Estimated by a model fitted to DFT

| compound | theory | remark | work of separation W_sep [J m⁻²] |
|---|---|---|---|
| film of P6/mmm YCo5(11-21) on P63mc CdS(10-10) | ML-predicted r2SCAN+rVV10 | this method failed a lab check: work of separation | 1.8 |
| film of C2/m NbSb2(20-1) on I41/amd ZrSiO4(100) | ML-predicted r2SCAN+rVV10 | this method failed a lab check: work of separation | 0.54 |
| film of Cmcm Hf3AlN(010) on F-43m InSb(110) | ML-predicted r2SCAN+rVV10 | this method failed a lab check: work of separation | 2.48 |
| film of P6222 NbSi2(10-10) on P-62m Pt2Ge(10-10) | ML-predicted r2SCAN+rVV10 | - | 3.91 |